| Crystal | Space group | Theory | Result |
|---|---|---|---|
| W5Cu4Ag4 | #87 | ML-DFT-r2SCAN | ħω_p 3.93 eV |
| Mg14ZrV | #38 | ML-DFT-r2SCAN | ħω_p 3.35 eV |
| NaAlInReO5 | #119 | ML-r2SCAN, from the Fermi surface | average unscreened plasma frequency 2.08 eV |
| CsYbSe2 | Cmmm | ML-r2SCAN+rVV10 | ħω_p 0.97 eV |
| Ta3Al7V6Pd10Au10 | #5 | ML-DFT-r2SCAN | ħω_p 2.02 eV |
| Sr4GaAl3 | #25 | ML-DFT-r2SCAN | ħω_p 2.83 eV |
| La4Pd12Pt | #229 | ML-PBEsol, from the Fermi surface | average unscreened plasma frequency 3.13 eV |
| Fe3PdP2 | #26 | ML-DFT-r2SCAN | ħω_p 1.54 eV |
| Ta5Al2BW | P3m1 | ML-DFT-r2SCAN | ħω_p 2.96 eV |
| Ca3La3YS8 | #166 | ML-r2SCAN+rVV10 | ħω_p 3.00 eV |
| Y8GeTe4Se3 | #156 | ML-DFT-r2SCAN | ħω_p 2.87 eV |
| CuPd5Ge | #123 | ML-DFT-r2SCAN | ħω_p 5.45 eV |